# Neural-network predictions for real and hypothetical materials (not calculations)

formula  space group  method  birefringence
As1 Gd3 O9 W1  P6_3, No. 173  ML-r2SCAN and HSE06  0.036